Machine-learning estimates for possibly hypothetical materials.

When Li2 Sn2 Sr1 Te4 (Pmc2₁, #26) is calculated with ML-r²SCAN, the electronic permittivity is 11.7.

We ran ML-HSE06 on Ca1 Na1 O4 V1 (P2₁/m, #11) and found that its predicted band gap is 5.49 eV.

We ran ML-r²SCAN on an amorphous SiO₂/HfO₂ stack with an oxide layer whose cations are 50% lanthanum and 50% niobium (remark: a learned potential made the glass; this method failed a lab check; the HfO2 is largely crystalline) and found that its threshold shift is -0.374 V.

We ran an ML model of a dielectric-dependent hybrid with spin–orbit coupling on SrGeO₃/NaTaO₃ (substrate: Ba₀.₅Sr₀.₅Zr₀.₂₅Ge₀.₇₅O₃(001)) (remark: this method failed a lab check) and found that its electron barrier from the first layer into the second is 1.66 eV.

When the Hf₀.₆Y₀.₄O₁.₈/ML WSe₂ heterojunction is calculated with ML-r2SCAN with hybrid band edges (remark: a learned potential made the glass; this method failed a lab check), the electron barrier is 2.14 eV.

When melt-quenched amorphous Sb₁₃Te₄₂Zn₄₅ is calculated with ML-r2SCAN+rVV10 (remark: a learned potential made the glass), the Young's modulus is 38.1 GPa.

When amorphous SiO2/HfO2 with an oxide layer of 75% Y and 25% Ce is calculated with ML-r²SCAN (remark: a learned potential made the glass; this method failed a lab check; the HfO2 is largely crystalline), the threshold shift is -0.442 V.

We ran ML-r²SCAN on the (001) surface of La2ThAlC (P4/mmm) and found that its work function is 2.58 eV.

When Al1 Au4 Mg2 Sr1 (Fm3̄m, #225) is calculated with ML-r²SCAN, the formation energy is -0.54 eV/atom.

When SrSi(CN2)2 (Cmcm) is calculated with ML-r²SCAN, the predicted band gap is 2.66 eV.

We ran ML-HSE06 on the (011̄5) surface of SrZrF₆ (strontium hexafluorozirconate) (R3̄m, #166) (from the bulk band edges) and found that its ionization potential is 10.73 eV.

We ran ML-r2SCAN with HSE06's shift on melt-quenched amorphous Ti₀.₄₅Hf₀.₄₄Mg₀.₁₁O₁.₈₉ (remark: a learned potential made the glass; this method failed a lab check) and found that its predicted Tauc gap is 4.24 eV.